Output of a DFT surrogate for possibly hypothetical materials (not calculations)

Task: estimate the ML-r2SCAN+rVV10 result for the (001) surface plane of lanthanum gold tin telluride (LaAuSnTe3) (P21/m, #11).
Answer: IP 5.04 eV

Task: estimate the ML-r²SCAN result for the (010) surface plane of Au2 Cu2 Se4 Si1 (I222, #23).
Answer: IP 5.35 eV

Task: estimate the ML-r2SCAN+rVV10 result for the (10-12) surface plane of Br1 Cs3 I2 (P-3m1, #164).
Answer: IP 5.52 eV

Task: estimate the ML-r²SCAN result for the (201) surface plane of thallium lanthanum plutonium selenide (Tl2LaPuSe4) (P2/m, #10).
Answer: IP 4.44 eV

Q: What does ML-r²SCAN give for the (100) surface plane of Al1 As4 Cd1 Ga1 Si1 (C2/c, #15)?
A: The IP is 5.26 eV.

Task: estimate the ML-r²SCAN result for the (100) surface plane of As2 Ba3 O8 (P21/c, #14).
Answer: IP 5.51 eV

Q: What does ML-r²SCAN give for the (110) surface plane of mercury scandium sulfide (HgSc2S4) (C2221, #20)?
A: The IP is 6.20 eV.

Q: What does ML-r2SCAN+U give for the (100) surface plane of manganese bismuth oxide (Mn2Bi2O7) (Fd-3m, #227)?
A: The IP is 5.30 eV.

Q: What does ML-r²SCAN give for the (21-30) surface of W3Mo22S47 (P31m)?
A: The IP is 5.14 eV.

Task: estimate the ML-r²SCAN result for the (110) surface of Nb7VO20 (Immm).
Answer: IP 6.95 eV

Task: estimate the ML-r²SCAN result for the (20-1) surface plane of Cs1 H1 Sb1 (C2/m, #12).
Answer: IP 2.98 eV

Q: What does ML-r²SCAN give for the (001) surface plane of F4 Ge1 Zn1 (P-1, #2)?
A: The IP is 6.89 eV.